These calculated values have been blurred a little, so none is exact

1. theta-Al$_{2}$O$_{3}$ (C2/m, no. 12), pair made of aluminum-site magnesium and aluminum-site magnesium: approximate HSE06 (-/2-) level relative to the valence band maximum 0.96 eV
2. zircon-type HfSiO$_{4}$, pair made of silicon-site boron and oxygen-site fluorine: approximate HSE06 (remark: the host may rearrange around F_O(-1)) pairing energy for ($\mathrm{B_{Si}}$-$\mathrm{F_{O}}$)[2-] formed from $\mathrm{B_{Si}}$[-] + $\mathrm{F_{O}}$[-] (> 0 is attractive) -0.67 eV
3. Hf1 O4 Zr1 (Pc, no. 7), pair made of hafnium-site titanium and a hydrogen interstitial, atomically ordered alloy: approximate HSE06 pairing energy for ($\mathrm{Ti_{Hf}}$-$\mathrm{H_{i}}$)[3-] formed from $\mathrm{Ti_{Hf}}$[2-] + $\mathrm{H_{i}}$[-] (> 0 is attractive) 0.17 eV
4. Se1 Zn1, migration of the magnesium interstitial, 2+ charge state: approximate r2SCAN barrier to long-range migration in three dimensions 0.96 eV
5. Ga1 N1, pair made of gallium-site calcium and gallium-site scandium: approximate HSE06 pairing energy for ($\mathrm{Ca_{Ga}}$-$\mathrm{Sc_{Ga}}$)[-] formed from $\mathrm{Ca_{Ga}}$[-] + $\mathrm{Sc_{Ga}}$[0] (> 0 is attractive) 0.06 eV
6. Hf1 O2 (Pca2$_{1}$, no. 29), pair made of hafnium-site strontium and hafnium-site strontium: approximate HSE06 pairing energy for ($\mathrm{Sr_{Hf}}$-$\mathrm{Sr_{Hf}}$)[2-] formed from $\mathrm{Sr_{Hf}}$[2-] + $\mathrm{Sr_{Hf}}$[0] (> 0 is attractive) 0.64 eV
7. monoclinic ZrO$_{2}$ (P2$_{1}$/c, no. 14), pair made of zirconium-site aluminum and the oxygen vacancy: approximate HSE06 pairing energy for ($\mathrm{Al_{Zr}}$-$\mathrm{V_{O}}$)[2+] formed from $\mathrm{Al_{Zr}}$[0] + $\mathrm{V_{O}}$[2+] (> 0 is attractive) 0.82 eV
8. rutile (TiO$_{2}$), titanium-site magnesium: approximate HSE06 (remark: sensitive to the host's soft mode) (0/2-) level relative to the valence band maximum 0.65 eV
9. 4H-SiC (P6$_{3}$mc, no. 186), pair made of carbon-site boron and the silicon vacancy: approximate HSE06 (remark: B_C–v_Si can rearrange into a lower defect; v_Si can rearrange into a lower defect) pairing energy for p-type limit, E$_{F}$ = E$_{v}$ (> 0 is attractive) 2.14 eV
10. antiferrodistortive SrTiO$_{3}$, pair made of titanium-site magnesium and titanium-site scandium: approximate HSE06 (remark: sensitive to the host's soft mode; the perfect host can distort, which the reference lacks) pairing energy for n-type limit, E$_{F}$ = E$_{c}$ (> 0 is attractive) -0.42 eV
11. Be1 O1 (P6$_{3}$mc, no. 186), migration of the cobalt interstitial, wurtzite, neutral charge state, unpaired electrons: 1: approximate r2SCAN migration barrier in the (0 0 1) plane 0.16 eV
12. monoclinic Ga$_{2}$O$_{3}$, pair made of gallium-site tin and a hydrogen interstitial: approximate HSE06 pairing energy for Fermi level at the host's own trapped hole's level (> 0 is attractive) -0.38 eV
13. Al1 N1, pair made of aluminum-site germanium and the nitrogen vacancy: approximate HSE06 pairing energy for ($\mathrm{Ge_{Al}}$-$\mathrm{V_{N}}$)[0] formed from $\mathrm{Ge_{Al}}$[+] + $\mathrm{V_{N}}$[-] (> 0 is attractive) 2.6 eV
14. O4 Si1 Zr1 (I4$_{1}$/amd, no. 141), pair made of oxygen-site nitrogen and the oxygen vacancy: approximate HSE06 (remark: N_O–v_O(+4) may not be converged) (4+/3+) level relative to the valence band maximum 0.2 eV
15. S2 W1 (P6$_{3}$/mmc, no. 194), migration of the gold interstitial, bulk 2H, 1+ charge state: approximate r2SCAN (remark: r2SCAN's barrier changed by -0.10 eV from the smaller supercell to the larger, so it may not be converged in the cell's size) migration barrier in the (0 0 1) plane 0.05 eV
16. sinoite (Si$_{2}$N$_{2}$O), pair made of silicon-site aluminum and the nitrogen vacancy: approximate HSE06 (remark: Al_Si–v_N can rearrange into a lower defect) (-/2-) level's depth below the conduction band minimum 2.6 eV